Approximate values from a learned model for possibly hypothetical materials (not simulated directly)

ordered AlAs₀.₅P₀.₅ (R3m, No. 160), arsenic vacancy defect (Vac(As)); ML-HSE06 hybrid DFT (remark: further charges may be stable); ε(+1/0) − E_v 1.34 eV
La₅BeS₄ (I4/m, No. 87); ML-r2SCAN meta-GGA; shear elastic modulus 39.2 GPa
AgSbSiO₅ (Pnna, No. 52); ML-r2SCAN meta-GGA; electronic contribution to the dielectric constant from r2SCAN 3.39
amorphous Sb21Cr14Se33S32; ML-r²SCAN+rVV10 (remark: a learned potential made the glass); formation energy E_f -0.27 eV per atom
Ba2SnS4 (Ama2), (110) surface, from the bulk band edges; ML-HSE06 hybrid DFT; IP 6.78 eV
PbHf₂O₆ (C2/m, No. 12), (111̄)-oriented surface; ML-r2SCAN meta-GGA; IP 7.16 eV
Pd(111) deposited on Al-terminated γ-LiAlO2-structured LiAlO₂(101); ML-r²SCAN+rVV10 (remark: this method failed a lab check); work of separation 1.45 J/m²
a-Y₀.₉Ge₀.₁O₁.₅₅ gate dielectric on GaN; ML-r²SCAN with hybrid band edges (remark: a learned potential made the glass; this method failed a lab check); conduction band discontinuity (Y₀.₉Ge₀.₁O₁.₅₅ relative to GaN) 1.42 eV